Estimated by a model fitted to DFT

Calculations on P4/mmm MnPd(101) on P4/mmm BaNb4O6(100) with estimated r2SCAN+rVV10 yield a W_sep of 2.43 J m-2.

Calculations on TiC(100) [Fm-3m] grown on Zr2N2S(0001) [P63/mmc] with estimated r2SCAN+rVV10 (remark: this method failed a lab check: work of separation) yield a W_sep of 2.01 J m-2.

Calculations on Au(100) [Fm-3m] grown on Na(110) [Im-3m] with estimated r2SCAN+rVV10 yield a W_sep of 1.8 J m-2.

Calculations on Pt2Si(100) [I4/mmm] grown on YZn(110) [Pm-3m] with estimated r2SCAN+rVV10 yield a W_sep of 3.32 J m-2.

Calculations on I4/mmm SrGa4(103) on Fm-3m Ir(110) with estimated r2SCAN+rVV10 yield a W_sep of 3.65 J m-2.

With estimated r2SCAN+rVV10, we obtain for Ho(0001) [P63/mmc] grown on Ti8C5(0001) [R-3m] a W_sep of 3.59 J m-2.

With estimated r2SCAN+rVV10, we obtain for Y(0001) on Ti2N(111) (anti-rutile structure) (remark: this method has passed no lab check, and failed one on pairs that react) a W_sep of 2.53 J m-2.

With estimated r2SCAN+rVV10, we obtain for TiB2(0001) [P6/mmm] grown on NbAs(001) [I41md] a W_sep of 5.1 J m-2.

Calculations on Y5Si3(10-10) [P63/mcm] grown on ThSe(100) [Fm-3m] with estimated r2SCAN+rVV10 yield a W_sep of 1.55 J m-2.

With estimated r2SCAN+rVV10, we obtain for P-3m1 Ta2C(01-11) on P63/mmc Ti3Al(20-21) a W_sep of 4.25 J m-2.

With estimated r2SCAN+rVV10, we obtain for Pm-3m TiRu(111) on R-3 MgTiO3(0001) (remark: this method failed a lab check: work of separation) a W_sep of 1.79 J m-2.

Calculations on I4/mcm CuAl2(101) on Pmn21 AgCu2PS4(010) with estimated r2SCAN+rVV10 (remark: this method failed a lab check: work of separation) yield a W_sep of 1.03 J m-2.

Calculations on Ti2AlC(0001) [P63/mmc] grown on Hf(10-11) [P63/mmc] with estimated r2SCAN+rVV10 yield a W_sep of 3.95 J m-2.

Calculations on ThTe(110) [Pm-3m] grown on SrNbO3(010) [Pnma] with estimated r2SCAN+rVV10 yield a W_sep of 1.86 J m-2.

With estimated r2SCAN+rVV10, we obtain for P63/mmc MnSb(10-10) on I4/mcm Mo2B(001) a W_sep of 3.25 J m-2.

With estimated r2SCAN+rVV10, we obtain for Pt2Ge(11-21) [P-62m] grown on CsAgO(101) [I4/m] (remark: this method failed a lab check: work of separation) a W_sep of 0.87 J m-2.

With estimated r2SCAN+rVV10, we obtain for K(110) [Im-3m] grown on Te3SeO8(001) [P-1] (remark: this method failed a lab check: work of separation) a W_sep of 0.92 J m-2.

Calculations on ZrSi2(021) [Cmcm] grown on YbIn(100) [Pm-3m] with estimated r2SCAN+rVV10 yield a W_sep of 2.21 J m-2.

With estimated r2SCAN+rVV10, we obtain for MgH2(100) [P42/mnm] grown on YNiSb(100) [F-43m] a W_sep of 1.38 J m-2.

With estimated r2SCAN+rVV10, we obtain for Pnma ZrPtGe(100) on Pm-3m KMgF3(100) (remark: this method failed a lab check: work of separation) a W_sep of 1.24 J m-2.

With estimated r2SCAN+rVV10, we obtain for HoTe(100) [Fm-3m] grown on C(0001) [P63/mmc] a W_sep of 0.36 J m-2.

Calculations on TaB2(10-12) [P6/mmm] grown on CdSnAs2(100) [I-42d] with estimated r2SCAN+rVV10 (remark: this method failed a lab check: work of separation) yield a W_sep of 2.05 J m-2.

Calculations on Pm-3m LaMg(100) on P6/mmm TiB2(10-12) with estimated r2SCAN+rVV10 yield a W_sep of 2.98 J m-2.

With estimated r2SCAN+rVV10, we obtain for I4/mcm Hf2Ge(112) on P-3m1 CaI2(0001) (remark: this method failed a lab check: work of separation) a W_sep of 0.32 J m-2.

With estimated r2SCAN+rVV10, we obtain for NbTe2(20-1) [C2/m] grown on SrIn2P2(0001) [P63/mmc] (remark: this method failed a lab check: work of separation) a W_sep of 1.03 J m-2.

With estimated r2SCAN+rVV10, we obtain for Fd-3m HfMo2(110) on Pm-3n V3Ge(110) a W_sep of 5.44 J m-2.

With estimated r2SCAN+rVV10, we obtain for Fm-3m TbAs(100) on I4/mmm Ba2SnO4(001) (remark: this method failed a lab check: work of separation) a W_sep of 1.08 J m-2.

With estimated r2SCAN+rVV10, we obtain for Au(100) [Fm-3m] grown on Hf3Ge(100) [P42/n] a W_sep of 4.08 J m-2.

With estimated r2SCAN+rVV10, we obtain for Rb2HgO2(001) [I4/mmm] grown on HfO2(001) [P42/nmc] a W_sep of 0.29 J m-2.

With estimated r2SCAN+rVV10, we obtain for the Ce(001)–Sc-terminated ScB2(11−21) (aluminium diboride type) interface (remark: this method has passed no lab check, and failed one on pairs that react) a W_sep of 2.17 J m-2.

Calculations on Nb2B3(111) [Cmcm] grown on Yb(111) [Fm-3m] with estimated r2SCAN+rVV10 yield a W_sep of 2.43 J m-2.

With estimated r2SCAN+rVV10, we obtain for TiGe2(111) [Fddd] grown on Ba2OTe(001) [P4/nmm] (remark: this method failed a lab check: work of separation) a W_sep of 0.52 J m-2.